ML estimates for materials that may not exist (not first-principles results):

Q: What does ML-r²SCAN give for FrInH4 (I41/amd)?
A: The mean electron effective mass is 0.6 electron masses.

Q: What does ML-r2SCAN+rVV10 give for ScS(100) (Fm-3m)/CoSn2(101) (I4/mcm) (remark: this method failed a lab check)?
A: The work of separation is 1.0 J/m².

Q: What does ML-r2SCAN+rVV10 with HSE06 band edges give for Fm-3m NaF(100) on R-3m Sr2NBr(0001)?
A: The valence offset (film less substrate) is -2.6 eV.

Q: What does ML-r2SCAN+rVV10 give for amorphous Ga47Si19Te34 (remark: a learned potential made the glass)?
A: The density is 5.0 g/cm³.

Q: What does ML-r2SCAN+rVV10 give for Pt(111) on B2O3(01−11) (trigonal boria structure) (remark: this method failed a lab check)?
A: The work of separation is 0.4 J/m².

Q: What does ML-r2SCAN+rVV10 with HSE06 band edges give for Na2O(110) (antifluorite type) with a Ni(001) overlayer?
A: The electron barrier is 0.7 eV.

Q: What does ML-r2SCAN+rVV10 with HSE06 band edges give for the TiN(110)/WSi2N4 monolayer contact (remark: this method failed a lab check)?
A: The electron barrier is 0.1 eV.

Q: What does ML-r2SCAN+rVV10 give for P-3m1 CaMg2As2(10-11) on Pm-3m BaZrO3(100) (remark: this method failed a lab check)?
A: The work of separation is 1.4 J/m².

Q: What does ML-r2SCAN+rVV10 give for C10H19V2O4P (No. 4)?
A: The mean electron effective mass is 26 electron masses.

Task: estimate the ML-r2SCAN+rVV10 result for In2GaAlSe6 (No. 15).
Answer: estimated band gap 1.3 eV

Task: estimate the ML model of a learned potential result for a-Ba0.29Sb0.21Te0.41Se0.09.
Answer: density 5.3 g/cm³

Q: What does ML-r²SCAN give for ScIn3S6 (No. 146) (remark: without LO-TO splitting)?
A: The highest zone-center phonon frequency is 341 cm⁻¹.